# Values estimated by a neural network (not calculations)

[ML-DFT (r2SCAN)] Mo2Fe2B3 [Pbam], (110) surface: surface energy = 3.05 J/m2
[ML-DFT (r2SCAN)] trigonal Mn3S6Si2(10-12) [P-31c]: surface energy = 0.49 J/m2
[ML-DFT (r2SCAN)] monoclinic Cr8Ta3Ti7(001) [P2/m]: surface energy = 2.10 J/m2
[ML-DFT-LDA] cubic Mg7Sb9(211) [Pm-3m]: surface energy = 0.46 J/m2